Within ML-r2SCAN meta-GGA, Ag3WF7 in Cm is found to have a largest effective transverse piezoelectric coefficient of a clamped film of 0.55 C m⁻².
amorphous Al-Zr-O-N (cation ratio Al:Zr = 69:31, N/(N+O) = 0.33) was studied in ML-r²SCAN with HSE06's shift (remark: a learned potential made the glass; this method failed a lab check), where its n (λ = 633 nm) equals 2.060.
K3Sc3TcO8 in Pbca was studied in ML-r2SCAN meta-GGA, where its stiffness matrix element C66 equals 61.8 GPa.
Sc4SnAsSe2 in P2/m was studied in ML-r²SCAN+rVV10, where its mean ε2 over 800–2500 nm (interband only, no Drude term) equals 10.7.
Within ML-r2SCAN meta-GGA, Ca35S in P-6m2 is found to have a ρ of 1.56 g/cm³.
La3ZrP5 in P6_3/mcm was studied in ML-r²SCAN+rVV10, where its Fermi-level DOS including spin-orbit effects equals 0.247 per eV per atom.
Within ML-r2SCAN meta-GGA, Ge4Ru4O5 in P-1 is found to have a maximum local moment m_max of 0.43 μB.
Within ML-r2SCAN meta-GGA, Ag2HgF4 in I4_1/amd is found to have a spacing of the two lowest CBs of 2.52 eV.